Task: estimate the ML-DFT (r2SCAN) result for crystalline HfV deposited on a-HfO2 (remark: a learned potential made the glass; this method failed a lab check).
Answer: effective work function 3.57 eV

Q: What does ML-r2SCAN+rVV10 give for In2Zn4Ta12Ge3Te17 (I4_1/amd, #141)?
A: The plasma frequency is 1.52 eV.

Task: estimate the ML-r2SCAN+rVV10 result for the K2O(111) (Fm-3m)/Bi2TeO6(010) (Cmce) interface (remark: this method failed a lab check).
Answer: work of separation 0.82 J/m²

Task: estimate the ML-r2SCAN+U+rVV10 result for Fr2CrF5 (P2/c).
Answer: hole mass 38 m_e

Q: What does ML-DFT (r2SCAN) give for MoZn3Ti3Sc12 (C222_1, #20)?
A: The predicted band gap is 0.00 eV.

Q: What does ML-DFT (r2SCAN) give for Sn2InPd4Ba (R-3m, #166)?
A: The plasma frequency is 5.21 eV.

Q: What does ML-DFT (r2SCAN) give for a pair of Ru_Y and Y_Ru antisite defects in Ru4NbY3 (P4/mmm, #123) (charge: 0)?
A: The energy to exchange two nearby atoms is 3.66 eV.

Q: What does ML-r2SCAN+rVV10 give for the (10-11) surface of B4GeF3 (P63/mmc)?
A: The surface energy is 0.48 J/m².

Q: What does ML-DFT (r2SCAN) give for InMg3N3 (Pnma, #62)?
A: The mean lattice thermal conductivity with one isotope of each element at 300 K by the Boltzmann equation in r2SCAN is 5.0 W/(m K).

Task: estimate the ML-r2SCAN+rVV10 with HSE06 band edges result for the interface between Au(001) and AlPO4(10−12).
Answer: electron barrier 3.31 eV

Q: What does ML-r2SCAN+rVV10 give for Li6H4O (Cmcm, #63)?
A: The mean electron mass is 0.76 electron masses.

Task: estimate the ML-DFT (r2SCAN) result for TlEr (Pm-3m, #221).
Answer: plasma frequency 4.72 eV